Machine-learned estimates follow: all values approximate what the named method would give, and none is a calculation or measurement. Some random noise has been added.

Based on estimated HSE06, the association energy (energy released on pairing, with all species neutral) for substitutional B on the Si site directly beside one In atom in place of a host Ge atom in SiGe, ordered as zinc blende (the real alloy is random) is estimated at about 0.10 eV.
In the estimated r2SCAN+rVV10 description of the Pb(111)/Ti-ended Ti5Si3(10-11) (Mn5Si3 structure) stack with 1.08 ML of N between the layers (remark: this method has passed no lab check, and failed one on pairs that react), the relaxed adhesion energy (work per area to split the interface, minimized over which surface keeps the impurity) is about 0.87 J/m².
Estimated r2SCAN+rVV10 puts the relaxed work of separation for Rh(001) bonded to baddeleyite-type HfO2(-111) with 13.7 H atoms per square nanometre in between (remark: this method failed a lab check: a work of adhesion's change between two substrates) at 0.9 J/m2.
The estimated HSE06 binding energy (separated minus paired, all defects neutral) for an interstitial F atom next to P at a site normally held by Ti in TiO2 (I41/amd) is about 3.4 eV.
